Estimated by a model fitted to DFT

Calculations on one Ge atom in place of a host Zr atom next to W on the Zr sublattice in monoclinic ZrO2 with ML-estimated HSE06 (remark: shallow levels aren't counted) yield a ε(+3/+2) above the valence band maximum of 0.16 eV.
With ML-HSE06, we obtain for a complex of an Y atom occupying a Hf site and a Cr interstitial in monoclinic HfO2 (remark: shallow levels aren't counted) a +3/+2 level, VBM-referenced of 1.31 eV.
With ML-estimated HSE06, we obtain for the Be interstitial directly beside a vacancy on the N sublattice in wurtzite GaN (remark: shallow levels aren't counted) a ε(+3/+1) referenced to the valence band edge of 1.56 eV.